ML-r²SCAN gives W6ZnO12 (R3) (temperature: 300) an average lattice thermal conductivity κL at 300 K without isotope scattering (Boltzmann transport equation, r2SCAN) of 8.5 W/(m·K).
ML-r²SCAN predicts that Cu2CdSiSe2S2 (Fmm2) (at 300 K) has a κL (isotopically pure) of 3.4 W/(m·K).
ML-r2SCAN+rVV10 predicts that Bi2Sc2Sr2S (I4/mmm) has a bulk elastic modulus of 49.5 GPa.
ML-r2SCAN+rVV10 predicts that Bi2Be3Sc4B6O21 (P2) has an estimated band-gap energy of 3.83 eV.
ML-r²SCAN gives Sc3As2Te (P-3m1) a bulk resistivity at room temperature of 21.2 μΩ cm.
ML-r2SCAN+rVV10 gives the In(001)/monolayer BiOBr junction an unrelaxed W_sep of 0.29 J/m2.
ML-HSE06 gives GaInScN3 (P21212) an optical dielectric constant of 5.84.
ML-r2SCAN+rVV10 gives the Ti(0001)–WO2(100) interface (remark: this method failed a lab check) an interfacial cleavage energy of 3.85 J/m2.
ML-r2SCAN+rVV10 predicts that Hf(0001) on MgB-ended MgB2(10−14) (aluminium diboride structure) (remark: this method failed a lab check) has an interfacial cleavage energy of 3.40 J/m2.
ML-r2SCAN+rVV10 predicts that a (100)-oriented surface of IrSbSe (P21/c) has a surface energy per unit area of 1.23 J/m2.
ML-r²SCAN gives the (100) surface of Co (Fm-3m) a work function of 4.46 eV.
ML-r²SCAN gives a (010)-oriented surface of MoKO4 (P21/c) an E_vac − E_VBM of 6.60 eV.
ML-r²SCAN gives crystalline TaWN2 on amorphous ZrO2 with 4.5 O/nm² between them (remark: a learned potential made the glass; this method failed a lab check) an effective work function of 4.44 eV.
ML-r2SCAN, quasi-harmonic to first order gives AlMg3Sr2 (R-3m) an average linear CTE at 300 K (r2SCAN) of 19.4 ×10⁻⁶ K⁻¹.
ML-r2SCAN with hybrid band edges predicts that the Si0.8Al0.2O0.76N0.76/GaN interface (remark: a learned potential made the glass; this method failed a lab check) has a conduction band offset Ec(Si0.8Al0.2O0.76N0.76) − Ec(GaN) of 2.90 eV.
ML-r2SCAN+rVV10 with HSE06 band edges predicts that Cu on Bi's site in BiCu3Te3 (R-3) (in the growth that favours it most) (remark: further charges may be stable) has a defect formation enthalpy with the Fermi energy at midgap of 0.22 eV.
an ML model of the study of a defect (r2SCAN+rVV10, against HSE06's band edges) gives the Ni interstitial in SnMg2Se2I2 (R-3m) (remark: further charges may be stable) a defect formation energy for a midgap Fermi level, minimized over the allowed atomic chemical potentials of 1.36 eV.
ML-r²SCAN predicts that a-Si–Mg–O–N (33.4 at.% Si, 6.4 at.% Mg, 34.3 at.% O and 25.9 at.% N) (remark: a learned potential made the glass) has a DC dielectric constant of 6.96.
ML-r2SCAN+U gives a neutral O vacancy defect in Cr2Cu3CaSb2O12 (Pn-3) (O-rich regime) an E_form of 3.88 eV.
ML-r²SCAN predicts that ScBiRa2O6 (Fm-3m) has a static dielectric constant ε0 of 24.9.
ML-r2SCAN+rVV10 predicts that a-GeSiTeSe (atomic ratio Ge:Si:Te:Se = 56:13:14:17) (remark: a learned potential made the glass) has a Young modulus of 51.1 GPa.
ML-r2SCAN+rVV10 predicts that a (11-1)-oriented surface of K4GaP4S12 (C2/c) (from the bulk band edges) has an E_vac − E_VBM of 5.40 eV.
ML-r2SCAN+rVV10 predicts that a neutral Cl vacancy defect in OsPbLi2Cl8 (P-1) (Cl-rich regime) has an E_form of 2.09 eV.
ML-r2SCAN+rVV10 predicts that a-In33.9Si5.1O61 (remark: a learned potential made the glass) has a mass density (ρ) of 6.35 g/cm^3.
an ML model of a dielectric-dependent hybrid+SOC gives SrZr0.25Hf0.75O3/LaAl0.25Sc0.75O3 on CaHf0.25Sn0.75O3(001) (remark: this method failed a lab check) a conduction band offset Ec(LaAl0.25Sc0.75O3) − Ec(SrZr0.25Hf0.75O3) of 0.62 eV.
ML-r²SCAN predicts that SrTh2Ta4Cd2O17 (P1) has an electron effective mass m* of 1.01 m_0.
ML-r²SCAN predicts that FeTiCoSi metallic glass (atomic ratio Fe:Ti:Co:Si = 60:18:15:7) (remark: a learned potential made the glass) has a formation energy of -0.04 eV/atom.
ML-r²SCAN gives the (201) surface of IrPd2Ga2 (Cmmm) a surface energy per unit area of 1.39 J/m2.
ML-HSE06 predicts that Ag7NaBr12 (Im-3) has an estimated band-gap energy of 0.00 eV.
ML-r2SCAN+rVV10 gives Cmcm LaRh(010) on Fm-3m Ba2MgWO6(100) (remark: this method failed a lab check) a work of separation (WoS) of 2.26 J/m2.
ML-r²SCAN predicts that a (130)-oriented surface of Ti2Mg2SrO7 (Imm2) has an E_vac − E_VBM of 5.37 eV.
ML-r²SCAN predicts that SrCaZr3O8 (C2/m) has an estimated band-gap energy of 4.37 eV.